1. Fe₂Cu₄Ir₉Pd₃ (P4/mmm): ML-r²SCAN predicted Eg 0.00 eV
2. MnCoIrIn (F4̄3m), (111) slab: ML-r²SCAN surface energy 1.81 J/m^2
3. B₂Se₃ (R3̄c): ML-r²SCAN+rVV10 conduction-band effective mass 0.61 m0
4. CuZn2AlSe4 (Cm): ML-r²SCAN bulk modulus B0 66 GPa
5. non-crystalline WCuB (atomic ratio W:Cu:B = 34:6:60): ML-r²SCAN (remark: a learned potential made the glass) ΔEf 0.04 eV/atom
6. non-crystalline Ge–In–Si–O (22.1 at.% Ge, 6.9 at.% In, 5.5 at.% Si and 65.5 at.% O): ML-r²SCAN+rVV10 (remark: a learned potential made the glass) ΔEf -1.91 eV/atom
7. Im-3m W(100) on Fd-3m La2Zr2O7(110): ML-r²SCAN+rVV10 with HSE06 band edges (remark: this method failed a lab check) electron injection barrier 1.53 eV
8. Fe7CoH32Br24N8 (P21212), Si on N's site: an ML model of the study of a defect (r²SCAN, against HSE06's band edges, with one trapped carrier's self-interaction removed) (remark: further charges may be stable) E_f(defect) at EF = (EV + EC)/2 for the most favorable chemical potentials 3.95 eV